Calculated results with some random noise added

We ran approximate HSE06 on a nearest-neighbor pair of a Mn_i interstitial and gold replacing a silicon atom in silicon and found that its distance of the +1/0 level below the conduction band is 0.72 eV.
When a Mg atom occupying a C site paired with a C_i interstitial in diamond (C) is calculated with approximate HSE06 (remark: Mg_C–C_i(+1) has rearranged away from the named sites), the transition level below conduction band (+1/-1) is 2.9 eV.
When a S_O substitution beside fluorine replacing an oxygen atom in monoclinic HfO2 is calculated with approximate HSE06 (remark: F_O–S_O(+5) may not be converged; a level of F_O–S_O may be missing), the charge transition level (+5/+3) below the conduction band minimum is 4.14 eV.
We ran approximate HSE06 on Ga in place of one Al atom in θ-Al2O3 (C2/m) (remark: at or just beyond a band edge in HSE06) and found that its transition level below conduction band (0/-1) is -0.23 eV.
We ran approximate HSE06 on a nearest-neighbor pair of an O_i interstitial and an oxygen interstitial in α-quartz SiO2 (P3221) and found that its depth of the +1/0 level below the CBM is 7.08 eV.